Estimates for ideal, clean interfaces

{"formula": "NaErS2(10-14) with a Si(100) overlayer", "xc": "ML-r²SCAN+rVV10", "work of separation per unit area [J/m^2]": 1.17}
{"formula": "BaZnF4(010) with a VN(100) overlayer", "xc": "ML-r²SCAN+rVV10", "remark": "this method failed a lab check: work of separation", "work of separation per unit area [J/m^2]": 0.7}
{"formula": "KBr(100) with a Bi2Ir2O7(100) overlayer", "xc": "ML-r²SCAN+rVV10", "remark": "this method failed a lab check: work of separation", "work of separation per unit area [J/m^2]": 0.35}
{"formula": "Ir(111) with a HfRu(100) overlayer", "xc": "ML-r²SCAN+rVV10", "work of separation per unit area [J/m^2]": 5.9}
{"formula": "Er(10-10) with a Zr3Al3C5(0001) overlayer", "xc": "ML-r²SCAN+rVV10", "work of separation per unit area [J/m^2]": 3.09}
{"formula": "TiO(20-1) with a TaB2(10-12) overlayer", "xc": "ML-r²SCAN+rVV10", "work of separation per unit area [J/m^2]": 3.2}
{"formula": "Ni(111) with a TiSi2(010) [Cmcm] overlayer", "xc": "ML-r²SCAN+rVV10", "work of separation per unit area [J/m^2]": 4.56}
{"formula": "SrCaGe(100) with a ZrRu(110) overlayer", "xc": "ML-r²SCAN+rVV10", "remark": "this method failed a lab check: work of separation", "work of separation per unit area [J/m^2]": 1.59}
{"formula": "Pm-3m ScRh3(110) on Pm-3m VIr3(100)", "xc": "ML-r²SCAN+rVV10", "work of separation per unit area [J/m^2]": 5.51}
{"formula": "Fd-3m LaPt2(110) on Pnma LaRhO3(001)", "xc": "ML-r²SCAN+rVV10", "remark": "this method failed a lab check: work of separation", "work of separation per unit area [J/m^2]": 2.92}
{"formula": "V3Ge(100) with a Ti9Se2(010) overlayer", "xc": "ML-r²SCAN+rVV10", "work of separation per unit area [J/m^2]": 3.04}
{"formula": "Na2S(110) with a NiSi2(110) overlayer", "xc": "ML-r²SCAN+rVV10", "remark": "this method failed a lab check: work of separation", "work of separation per unit area [J/m^2]": 0.59}